Estimates from a network trained on simulations for possibly hypothetical materials (not first-principles results)

- Ga4GeAs2S (I-42m): ML-r2SCAN+rVV10 hole effective mass mh* 0.43 m₀